Machine-learning estimates, not calculations

C-type scandium(III) oxide, pair made of a F-on-O substitution and a P-on-O substitution / ML-hybrid DFT (HSE06) (remark: shallow levels aren't counted) / (2+/4+) level relative to the valence band maximum 2.13 eV
anatase (titania), pair made of a La-on-Ti substitution and an interstitial F atom / ML-estimated hybrid DFT (HSE06) (remark: shallow levels aren't counted) / (0/+) level relative to the valence band maximum 0.89 eV
monoclinic HfO2 (P21/c), Lu on Hf's site next to interstitial K / ML-predicted hybrid DFT (HSE06) (remark: shallow levels aren't counted) / (0/+) level relative to the valence band maximum 0.31 eV
β-Ga2O3 (C2/m), Al on Ga's site next to Na on Ga's site / ML-predicted hybrid DFT (HSE06) (remark: shallow levels aren't counted) / (2-/-) level relative to the valence band maximum 1.42 eV